## Rb2TlGaO4 [I-42m, #121]
ML-HSE06 hybrid DFT results
estimated band gap: 2.86 eV

## Sr11Ta6O26 [Fm-3m]
ML-HSE06 hybrid DFT results
estimated band gap: 4.76 eV

## Sr5P4 [Cmce, #64]
ML-HSE06 hybrid DFT results
estimated band gap: 1.48 eV

## TlNbTeO6 [I-43m, #217]
ML-G0W0 with spin-orbit coupling results
estimated band gap: 3.92 eV

## NaMgAl2SbTe3 [Cm, #8]
ML-HSE06 hybrid DFT results
estimated band gap: 2.03 eV

## Al2Ga3P3S3 [Cm, #8]
ML-HSE06 hybrid DFT results
estimated band gap: 2.53 eV

## La3Y3Zn3Ge3Ir2 [Pmmm, #47]
ML-HSE06 hybrid DFT results
estimated band gap: 0.00 eV

## Li4Lu2MnPt9Be38 [Imm2, #44]
ML-HSE06 hybrid DFT results
estimated band gap: 0.00 eV

## HfTa2O7 [Pna21, #33]
ML-HSE06 hybrid DFT results
estimated band gap: 4.63 eV

## NaScPo2 [R-3m, #166]
ML-HSE06 hybrid DFT results
estimated band gap: 1.08 eV

## Sc3AlC3 [Pnma]
ML-HSE06 hybrid DFT results
estimated band gap: 0.15 eV

## Au9Zn3SnSb3S13 [P1, #1]
ML-HSE06 hybrid DFT results
estimated band gap: 1.84 eV

## Pd2PtSn [Fm-3m, #225]
ML-HSE06 hybrid DFT results
estimated band gap: 0.00 eV

## MgAl2Nb4O10 [Pnnm, #58]
ML-HSE06 hybrid DFT results
estimated band gap: 2.15 eV

## ZnBe2S3 [R3m]
ML-GW (G₀W₀@r²SCAN) results
estimated band gap: 4.41 eV

## Mn3Sb6O11 [P-3m1, #164]
ML-HSE06 hybrid DFT results
estimated band gap: 1.81 eV